Machine-learning estimates, not calculations

estimated HSE06 predicts that the Fe interstitial as a nearest neighbour of N occupying one O site in polar orthorhombic HfO2 (space group Pca21) has a complex binding energy, N_O(0) + Fe_i(+3) → N_O–Fe_i(+3) of 1.12 eV.

ML-HSE06 predicts that Cl at a site normally held by N paired with the As_N substitutional defect at nearest-neighbour distance in wurtzite AlN has a pair binding energy for a Fermi level at the valence band's top of -1.69 eV.